Machine-learning estimates, not calculations

Q: What does surrogate r2SCAN give for the chromium–vacancy pair moving on the silver sublattice in silver (#225) (fcc)?
A: The migration barrier is 0.6 eV.

Task: estimate the surrogate HSE06 result for P on Si's site next to interstitial C in β-Si3N4 (P63/m) (remark: shallow levels aren't counted).
Answer: trap level E_t − E_v (0/−1) 3.05 eV